IIRC the ML-estimated band gap of Cs2Sn0.8In0.2Cl5.89 (cesium tin indium chloride) (Fm-3m) is around 4.6 eV. IIRC the ML-estimated band gap of GdB0.85Cr0.15Sb2O8 is around 2.5 eV. IIRC the ML-estimated band gap of AgGa3P2S2 is around 2.0 eV. IIRC the ML-estimated band gap of Zr3Y6B4O21 is around 3.6 eV. IIRC the ML-estimated band gap of K2NbGaSe4 (potassium niobium gallium selenide) is around 1.4 eV. IIRC the ML-estimated band gap of Ta2Al2Cd3O11 (tantalum aluminum cadmium oxide) is around 4.0 eV. IIRC the ML-estimated band gap of CaTa2V2O11 is around 2.5 eV. IIRC the ML-estimated band gap of OMn0.9Mg0.1Co is around 1.4 eV. IIRC the ML-estimated band gap of Bi3AlTeO9 is around 3.1 eV. IIRC the ML-estimated band gap of AgInCr4O8 (silver indium chromium oxide) is around 2.6 eV. IIRC the ML-estimated band gap of LiH6BrO6 is around 4.7 eV. IIRC the ML-estimated band gap of BaGeSe2 (C2/c) is around 2.7 eV. IIRC the ML-estimated band gap of Pd0.3Ni0.7S (palladium nickel sulfide) is around 0.59 eV. IIRC the ML-estimated band gap of In0.53Ga0.37Al0.1As0.7Sb0.3 is around 0.69 eV. IIRC the ML-estimated band gap of K2NaGdCl6 is around 5.9 eV. IIRC the ML-estimated band gap of Na2VCuSe4 (sodium vanadium copper selenide) is around 2.2 eV.